# Machine-learning estimates for real and hypothetical materials (not first-principles results)

Within ML-r²SCANh, MgTe₂O₅ (space group Pbcn, No. 60) is found to have a static dielectric constant of 13.
Li₄Ni₃SnO₈ (space group C2/m, No. 12) was studied in ML-r²SCAN+U, where its static dielectric constant equals 16.